Estimated by a model fitted to DFT

Compound & Functional & Remark & Work of separation [J/m²] \\
\hline
C2/m Pt3Si(110) on P3221 SiO2(10-10) & estimated r2SCAN+rVV10 & this method failed a lab check: work of separation & 2.6 \\
LaScO$_3$(001) (Pnma) covered by NaYS$_2$(10$\bar{1}$4) (R$\bar{3}$m) & estimated r2SCAN+rVV10 & - & 1 \\
ZnS(110) (F$\bar{4}$3m) covered by Ni$_3$Se$_2$(10$\bar{1}$1) (R32) & estimated r2SCAN+rVV10 & this method failed a lab check: work of separation & 0.43 \\
ScTaO$_4$(110) (P2/c) covered by TaB$_2$(10$\bar{1}$1) (P6/mmm) & estimated r2SCAN+rVV10 & this method failed a lab check: work of separation & 0.97 \\
Ag(111) (Fm$\bar{3}$m) covered by LaSe(100) (Fm$\bar{3}$m) & estimated r2SCAN+rVV10 & - & 1.28 \\
Pm-3m MgAg(110) on Pnma Sb2Se3(100) & estimated r2SCAN+rVV10 & this method failed a lab check: work of separation & 0.95 \\
CaMg$_2$As$_2$(10$\bar{1}$1) (P$\bar{3}$m1) covered by Sn(100) (I4$_1$/amd) & estimated r2SCAN+rVV10 & this method failed a lab check: work of separation & 0.62 \\
Cu$_3$Sn(100) (Pmmn) covered by Ta$_2$N(11$\bar{2}$$\bar{1}$) (P$\bar{3}$1m) & estimated r2SCAN+rVV10 & - & 2.88 \\
PbTi$_3$O$_7$(100) (P2$_1$/m) covered by Bi$_2$Te$_2$S(0001) (R$\bar{3}$m) & estimated r2SCAN+rVV10 & - & 0.29 \\
SrF$_2$(110) (Fm$\bar{3}$m) covered by SmRh(110) (Pm$\bar{3}$m) & estimated r2SCAN+rVV10 & this method failed a lab check: work of separation & 0.91 \\
Hf(0001) (P6$_3$/mmc) covered by MnPt(101) (P4/mmm) & estimated r2SCAN+rVV10 & - & 4.28 \\
LiGa(111) (Fd$\bar{3}$m) covered by DyH$_2$(111) (Fm$\bar{3}$m) & estimated r2SCAN+rVV10 & - & 1.04 \\
CdS(110) (F$\bar{4}$3m) covered by Mo$_2$N(101) (I4$_1$/amd) & estimated r2SCAN+rVV10 & this method failed a lab check: work of separation & 2.36 \\
NbGe$_2$(10$\bar{1}$0) (P6$_2$22) covered by V$_2$AlC(0001) (P6$_3$/mmc) & estimated r2SCAN+rVV10 & - & 3.91 \\
BaNb$_4$O$_6$(100) (P4/mmm) covered by Ag(100) (Fm$\bar{3}$m) & estimated r2SCAN+rVV10 & - & 2.09 \\
P4132 Nb3Al2C(110) on P6/mmm YSi2(11-20) & estimated r2SCAN+rVV10 & - & 2.68 \\
Pb(111) in contact with BaO-terminated BaTiO$_3$(001) (cubic perovskite type) & estimated r2SCAN+rVV10 & this method failed a lab check: a work of adhesion's change between two substrates & 0.42 \\
Pm-3m YAg(111) on P63/mmc TiSe(10-10) & estimated r2SCAN+rVV10 & - & 1.55 \\
Zn$_2$SnO$_4$(001) (Imma) [spinel (100)] covered by Bi$_2$OS$_2$(001) (P4/nmm) & estimated r2SCAN+rVV10 & - & 0.74 \\
Zr$_5$Ge$_3$(10$\bar{1}$0) (P6$_3$/mcm) covered by Ta$_2$AlC(0001) (P6$_3$/mmc) & estimated r2SCAN+rVV10 & - & 4.55 \\
Co(0001) (P6$_3$/mmc) covered by CaAg(001) (Cmcm) & estimated r2SCAN+rVV10 & - & 2.4 \\
V(110) (Im$\bar{3}$m) covered by Co$_2$Si(101) (Pnma) & estimated r2SCAN+rVV10 & - & 5.62 \\
Fm-3m ZrO2(111) on P-3m1 Hf2N2S(01-11) & estimated r2SCAN+rVV10 & - & 1.26 \\
TiGe$_2$(111) (Fddd) covered by NiSb(10$\bar{1}$0) (P6$_3$/mmc) & estimated r2SCAN+rVV10 & - & 1.58 \\